Values estimated by a neural network for known or invented materials (not simulated directly)

- CsMgPO4 in P21/m: ML-r2SCAN mh* 6.8 m_e
- PrSc3Se6 in #11: ML-r2SCAN mh* 0.55 m_e
- europous iodide in #12: ML-r2SCAN+U+rVV10 mh* 21.5 m_e
- AgHg2BS4 in #31: ML-r2SCAN mh* 1.13 m_e
- RbCr(SeO4)2 in #41: ML-r2SCAN+U mh* 12.0 m_e
- Ca4Y4InBi3Te12 in #2: ML-r2SCAN mh* 0.45 m_e
- CuReCl4 in P63/mmc: ML-r2SCAN+rVV10 mh* 3.9 m_e
- MgBe2N2 in P-3m1: ML-r2SCAN mh* 1.10 m_e
- ordered Hg0.5Cd0.5At2 in #115: ML-r2SCAN+rVV10 mh* 0.84 m_e
- Li2PbCdO4 in #121: ML-r2SCAN mh* 2.28 m_e
- FrCs3Eu2Cl8 in #160: ML-r2SCAN+rVV10 mh* 27.4 m_e
- Li2Cr2O7 in C2/c: ML-r2SCAN+rVV10, without spin-orbit coupling, averaged at 300 K, over all directions average effective mass of holes 9.8 m_e
- AcGe6N9 in #12: ML-r2SCAN mh* 2.32 m_e
- Li7RuO5 in #42: ML-r2SCAN mh* 15.0 m_e
- KCuMnI6 in #5: ML-r2SCAN+U+rVV10 mh* 2.50 m_e
- MgHPO3·6H2O in #146: ML-r2SCAN+rVV10 mh* 15.2 m_e